Estimates, from a fitted model

Columns: ML-estimated modulus of elasticity [GPa]; ML-estimated hardness [gigapascals]
cerium monocarbide: 103 6.7
DyCl2: 41.1 1.7
SeH2 (Fm-3m): 11.2 0.8
GdCoB<sub>4</sub>: 340 16
SrCuS (P63/mmc): 92 3.0
VZn2: 163 3.7
TaS<sub>0.08</sub>C<sub>0.92</sub>: 435 21
ZnAg<sub>3</sub>: 75 1.4
Nb<sub>2</sub>GaN: 270 4.2
SrCaMgSi<sub>2</sub>O<sub>7</sub>: 122 6.7
Nb<sub>0.81</sub>Zr<sub>0.19</sub>C: 475 24
SrAg<sub>1.2</sub>Ge<sub>2.8</sub>: 77 3.2
Ta<sub>0.87</sub>V<sub>0.13</sub>C: 516 35
Co<sub>3</sub>RuSiTaTi<sub>6</sub>: 222 10
Ti<sub>3</sub>B<sub>2</sub>: 330 19
Ho<sub>0.1</sub>Gd<sub>0.9</sub>C<sub>0.96</sub>: 133 6.8
AlPb<sub>5</sub>: 27.5 0.52
GdRh3C0.4B0.6: 183 6.6
SnPd<sub>2</sub>: 92 3.0
Li<sub>3</sub>AuGe (#221): 69 2.8
Rb<sub>4</sub>Mg<sub>3</sub>F<sub>10</sub>: 81 1.8
Sr<sub>2</sub>Gd<sub>3</sub>Ag<sub>4</sub>F<sub>22</sub>: 60 3.1
Cu2Ni13C3: 196 5.6
ZrC<sub>0.6</sub>N<sub>0.4</sub>: 427 24
NbHg<sub>3</sub>O<sub>7</sub>: 56 2.7